Every entry in this file is a machine-learned estimate of what the listed functional would return, not a calculated or measured result. Some random noise has been added.

The defect binding energy (pair and separate parts all uncharged, positive means bound) for 1L-MoS2 containing a vacancy on the Mo sublattice and silicon occupying one Mo site as nearest neighbours, according to ML-predicted HSE, is 1.3 eV.
Checked the ML-predicted r²SCAN segregation energy per atom (most stable interface position minus a position inside the semiconductor) for substitutional gallium located at the Si (100)/Zn boundary (remark: an idealized interface) and got -0.9 eV.
For reference, the ML-predicted HSE E_bind for neutral pair from neutral constituents (positive if bound) for the complex formed by a Bi substitutional on Cu and the Li interstitial (Bi_Cu–Li_i) in cuprite Cu2O is 0.8 eV.
For the boron-on-Si substitution sitting between the RhBi (relaxed from COD 9008914) film and the Si (100) surface (remark: an idealized interface), we find the ML-predicted r²SCAN interfacial segregation energy to be -0.9 eV.
When an interface between TaB2 and Si (100) containing carbon substituting for Si (remark: an idealized interface) is treated with ML-predicted r²SCAN, the dopant segregation energy (best interface site relative to the semiconductor interior, negative if the interface is preferred) is -0.2 eV.
Within ML-predicted HSE, the attachment energy (one extra neutral interstitial joining a neutral cluster, positive if bound) for the Ta_i defect bound to a monovacancy with three Mg substituted in its first shell in diamond-cubic germanium comes to 2.6 eV.
Our ML-predicted r2SCAN+rVV10 estimate of the work of separation after relaxation for the Al (001)/HfC (110) (rock salt structure) interface after the addition of 4.4e14 boron atoms per square centimetre (remark: this method has passed no lab check, and failed one on pairs that react) is 2.7 J/m^2.
For the cluster binding energy (isolated neutral vacancy and dopants minus the neutral cluster) for a vacancy whose nearest neighbours include one S and three Bi in Si (silicon), the ML-predicted HSE value is 8.4 eV.
